Estimated by a model fitted to DFT

ML-r2SCAN+rVV10 run on film of CaAg(010) on TbMg(110) finished: W_sep = 1.1 J/m²
ML-r2SCAN+rVV10 run on film of Au(110) on Ba2ZrS4(001) (remark: this method failed a lab check: work of separation) finished: W_sep = 1.06 J/m²
ML-r2SCAN+rVV10 run on P6/mmm BaAg5(0001) on Pm-3m BaNbO3(111) finished: W_sep = 1.99 J/m²
ML-r2SCAN+rVV10 run on P63/mmc PtSn(10-10) on P213 CoSi(111) finished: W_sep = 2.62 J/m²
ML-r2SCAN+rVV10 run on film of RuO2(100) on Ag3PS4(100) (remark: this method failed a lab check: work of separation) finished: W_sep = 0.74 J/m²
ML-r2SCAN+rVV10 run on film of TiSb2(112) on HoRh(100) finished: W_sep = 3.22 J/m²
ML-r2SCAN+rVV10 run on film of TiAl3(112) on K3OI(110) (remark: this method failed a lab check: work of separation) finished: W_sep = 0.34 J/m²
ML-r2SCAN+rVV10 run on film of Mo(110) on Ca2GeO4(100) (remark: this method failed a lab check: work of separation) finished: W_sep = 0.83 J/m²
ML-r2SCAN+rVV10 run on film of body-centered cubic W(100) on Zr2InN(0001) finished: W_sep = 4.61 J/m²
ML-r2SCAN+rVV10 run on film of Cu(111) on BeO(10-10) (remark: this method failed a lab check: work of separation) finished: W_sep = 0.84 J/m²
ML-r2SCAN+rVV10 run on film of SnS(100) on LaCuOSe(100) finished: W_sep = 0.66 J/m²
ML-r2SCAN+rVV10 run on film of A15 W(111) on WTe2(001) finished: W_sep = 2.14 J/m²
ML-r2SCAN+rVV10 run on film of LaRhO3(100) on BaO(100) finished: W_sep = 0.82 J/m²
ML-r2SCAN+rVV10 run on film of VNi3(112) on Zr(0001) finished: W_sep = 4.67 J/m²
ML-r2SCAN+rVV10 run on film of Ni2B(101) on AgBr(110) (remark: this method failed a lab check: work of separation) finished: W_sep = 1.55 J/m²
ML-r2SCAN+rVV10 run on P63/mmc Ti3SiC2(0001) on C2/m AlNbO4(001) (remark: this method failed a lab check: work of separation) finished: W_sep = 2.36 J/m²
ML-r2SCAN+rVV10 run on film of YIr2(111) on cubic ZrO2(111) (remark: this method failed a lab check: work of separation) finished: W_sep = 1.96 J/m²
ML-r2SCAN+rVV10 run on film of SrSn2As2(0001) on GaP(110) (remark: this method failed a lab check: work of separation) finished: W_sep = 0.51 J/m²
ML-r2SCAN+rVV10 run on film of V3S(110) on monoclinic MoTe2(001) finished: W_sep = 1.19 J/m²
ML-r2SCAN+rVV10 run on Pm-3m TiIr3(100) on P63/mmc Mg(0001) finished: W_sep = 3.76 J/m²
ML-r2SCAN+rVV10 run on film of TiO(201) on TmAu(110) finished: W_sep = 2.32 J/m²
ML-r2SCAN+rVV10 run on film of FePd(001) on Si(100) (remark: this method failed a lab check: work of separation) finished: W_sep = 4.59 J/m²
ML-r2SCAN+rVV10 run on Pm-3m SmRh(100) on P63/mmc Ho(10-10) finished: W_sep = 3.98 J/m²
ML-r2SCAN+rVV10 run on film of TlInS2(0001) on RuP2(010) finished: W_sep = 0.62 J/m²